Estimated by a model fitted to DFT

Be (0001)–NiGe (210) interface
functional: ML-estimated r2SCAN+rVV10
remark: this method has passed no lab check, and failed one on pairs that react
interfacial work of separation: 2.66 J m⁻²

AuSn4 (110) on NaScO2 (10-14)
functional: ML-estimated r2SCAN+rVV10
remark: this method failed a lab check: work of separation
interfacial work of separation: 0.5 J m⁻²

Na (110) on TlF (100)
functional: ML-estimated r2SCAN+rVV10
remark: this method failed a lab check: work of separation
interfacial work of separation: 0.28 J m⁻²

Fe (110)–Ta2O5 (110) interface
functional: ML-estimated r2SCAN+rVV10
remark: this method failed a lab check: a work of adhesion's change between two substrates
interfacial work of separation: 1.39 J m⁻²